Surrogate-model predictions

Formula; Space group; Case; Method; Remark; Result
HfO2; Pca21; Lu on the Hf site next to a V_Hf vacancy; surrogate HSE06; shallow levels aren't counted; transition level above valence band (0/-1) 1.08 eV
hafnon (HfSiO4); -; As on O's site next to Na on Hf's site; estimated HSE06; shallow levels aren't counted; -2/-3 level relative to the VBM 3.95 eV
rutile GeO2; P42/mnm; first-neighbour pair formed by substitutional Sr on the Ge site and Sn substituting for Ge; ML-HSE06; shallow levels aren't counted; thermodynamic charge transition level (+2/+1) from the valence band 0.15 eV
silicon; -; N on the Si site next to Pd at a Si site; ML-estimated HSE06; shallow levels aren't counted; E(0/-1) − E_VBM 0.62 eV
beta-Ga2O3; C2/m; substitutional Li on the Ga sublattice paired with a Si_O substitution; estimated HSE06; shallow levels aren't counted; thermodynamic charge transition level (+4/+2) from the valence band 2.52 eV
baddeleyite (ZrO2); -; Ga_Zr substitution paired with a Fe interstitial; surrogate HSE06; shallow levels aren't counted; ε(+2/+1) referenced to the valence band edge 1.93 eV
α-Al2O3; -; Be_Al-F_O pair; estimated HSE06; shallow levels aren't counted; 0/-2 charge-state transition energy above the VBM 7.96 eV
bixbyite In2O3; Ia-3; Be on the In sublattice next to Mg substituting for In; ML-predicted HSE06; shallow levels aren't counted; +2/+1 level, VBM-referenced 0.27 eV